# Properties predicted by machine learning for possibly hypothetical materials

Within ML-r2SCAN+rVV10 with HSE06 band edges, interstitial Se in ZnCdSe2 in I4/mcm (in the growth that favours it most) (remark: further charges may be stable) is found to have a defect formation energy at the valence band maximum (q = +1) of 1.11 eV.

A V(Se) center in ordered Zn₀.₇₅Hg₀.₂₅Se in P4̄3m, cubic (under the most favorable growth conditions for the defect) was studied in ML-r2SCAN with HSE06 band edges (remark: further charges may be stable), where its defect formation energy at the valence band maximum (q = +1) equals 1.36 eV.

Within ML-r2SCAN+rVV10 with HSE06 band edges, an O(N) center in Ag1 Cs1 N4 in P2₁2₁2₁, orthorhombic (under the most favorable growth conditions for the defect) (remark: further charges may be stable) is found to have a defect formation energy at the valence band maximum (q = +1) of 0.13 eV.

Within ML-r2SCAN with HSE06 band edges, a Te(Sb) center in half-Heusler yttrium platinum antimonide (under the most favorable growth conditions for the defect) (remark: further charges may be stable) is found to have a defect formation energy at the valence band maximum (q = +1) of 0.38 eV.

A N(S) center in Ga2 In1 S1 Se3 in Cc, monoclinic (under the most favorable growth conditions for the defect) was studied in ML-r2SCAN with HSE06 band edges (remark: further charges may be stable), where its defect formation energy at the valence band maximum (q = +1) equals 2.38 eV.

Within ML-r2SCAN with HSE06 band edges, a Hᵢ center in Al1 La2 O6 Sc1 in P2₁/c, monoclinic (under the most favorable growth conditions for the defect) (remark: further charges may be stable) is found to have a defect formation energy at the valence band maximum (q = +1) of -1.27 eV.

A Hᵢ center in Ca1 O7 P2 Sr1 in P1̄, triclinic (under the most favorable growth conditions for the defect) was studied in ML-r2SCAN with HSE06 band edges (remark: further charges may be stable), where its defect formation energy at the valence band maximum (q = +1) equals -2.18 eV.

Within ML-r2SCAN with HSE06 band edges, a Cd(Ag) center in Ag1 Cd1 Co1 S3 in Cm, monoclinic (under the most favorable growth conditions for the defect) (remark: further charges may be stable) is found to have a defect formation energy at the valence band maximum (q = +1) of -0.67 eV.

Interstitial H in BeSnP2 in I-42d (in the growth that favours it most) was studied in ML-r2SCAN with HSE06 band edges (remark: further charges may be stable), where its defect formation energy at the valence band maximum (q = +1) equals 0.96 eV.

Within ML-r2SCAN with HSE06 band edges, a Sr(Ag) center in cubic AgIn₅S₈ (under the most favorable growth conditions for the defect) (remark: further charges may be stable) is found to have a defect formation energy at the valence band maximum (q = +1) of -0.09 eV.

A Hᵢ center in As2 Mg2 Sr1 in P3̄m1, trigonal (under the most favorable growth conditions for the defect) was studied in ML-r2SCAN+rVV10 with HSE06 band edges (remark: further charges may be stable), where its defect formation energy at the valence band maximum (q = +1) equals 0.93 eV.

A Hᵢ center in ordered Ga₀.₅Al₁.₅O₃ in P1̄, triclinic (under the most favorable growth conditions for the defect) was studied in ML-r2SCAN with HSE06 band edges (remark: further charges may be stable), where its defect formation energy at the valence band maximum (q = +1) equals -1.88 eV.

Within ML-r2SCAN+rVV10 with HSE06 band edges, a Sb(Sn) center in Cu2 Mg1 Sn1 Te4 in I4̄2m, tetragonal (under the most favorable growth conditions for the defect) (remark: further charges may be stable) is found to have a defect formation energy at the valence band maximum (q = +1) of 0.36 eV.

Within ML-r2SCAN+rVV10 with HSE06 band edges, a Sb(Se) center in As2 S2 Se1 in P2₁/c, monoclinic (under the most favorable growth conditions for the defect) (remark: further charges may be stable) is found to have a defect formation energy at the valence band maximum (q = +1) of 0.90 eV.

V on Mg's site in Mg4Te3S in Pmn21 (in the growth that favours it most) was studied in ML-r2SCAN+rVV10 with HSE06 band edges (remark: further charges may be stable), where its defect formation energy at the valence band maximum (q = +1) equals -0.26 eV.

Within ML-r2SCAN with HSE06 band edges, Se vacancy in Ag2Al2SeTe3 in C2 (in the growth that favours it most) (remark: further charges may be stable) is found to have a defect formation energy at the valence band maximum (q = +1) of 2.18 eV.

Within ML-r2SCAN+rVV10 with HSE06 band edges, interstitial P in In7AlP8 in F-43m (in the growth that favours it most) (remark: further charges may be stable) is found to have a defect formation energy at the valence band maximum (q = +1) of 1.90 eV.

A V(S) center in thallium monosulfide in I4/mmm, tetragonal (under the most favorable growth conditions for the defect) was studied in ML-r2SCAN with HSE06 band edges (remark: further charges may be stable), where its defect formation energy at the valence band maximum (q = +1) equals 0.31 eV.

Pt on Mg's site in MgHg2CdTe4 in I-42m (in the growth that favours it most) was studied in ML-r2SCAN+rVV10 with HSE06 band edges (remark: further charges may be stable), where its defect formation energy at the valence band maximum (q = +1) equals 1.18 eV.

Ti vacancy in Tl2TiS3 in P-1 (in the growth that favours it most) was studied in ML-r2SCAN+rVV10 with HSE06 band edges (remark: further charges may be stable), where its defect formation energy at the valence band maximum (q = +1) equals 1.27 eV.

Within ML-r2SCAN with HSE06 band edges, a Hᵢ center in As6 Ca1 Ga3 In1 Zn2 in R3, rhombohedral (under the most favorable growth conditions for the defect) (remark: further charges may be stable) is found to have a defect formation energy at the valence band maximum (q = +1) of 1.03 eV.

A Mg(Al) center in Al1 Ge1 P1 Sr2 in P2₁/m, monoclinic (under the most favorable growth conditions for the defect) was studied in ML-r2SCAN+rVV10 with HSE06 band edges (remark: further charges may be stable), where its defect formation energy at the valence band maximum (q = +1) equals 1.55 eV.

Within ML-r2SCAN with HSE06 band edges, interstitial H in CoAsS in Pmn21 (in the growth that favours it most) (remark: further charges may be stable) is found to have a defect formation energy at the valence band maximum (q = +1) of 1.64 eV.

A Sᵢ center in Mg2 S3 Sr1 in P3̄m1, trigonal (under the most favorable growth conditions for the defect) was studied in ML-r2SCAN+rVV10 with HSE06 band edges (remark: further charges may be stable), where its defect formation energy at the valence band maximum (q = +1) equals 0.66 eV.